1. Ir (110)–PdSe2 monolayer interface: ML-r2SCAN+rVV10 rigid work of separation 3.27 J/m^2
2. MnAu3 (Pm-3m): ML-r²SCAN ΔHf -0.19 eV atom⁻¹
3. TiO2-GeO2-Bi2O3 glass (38.4 mol% GeO2 and 13 mol% Bi2O3, balance TiO2): ML-r2SCAN+rVV10 (remark: a learned potential made the glass) density (d) 5.25 g/cm^3
4. Pnma Co2Si(101) on P63/m Si3N4(0001): ML-r2SCAN+rVV10 with HSE06 band edges (remark: this method failed a lab check) n-SBH 4.22 eV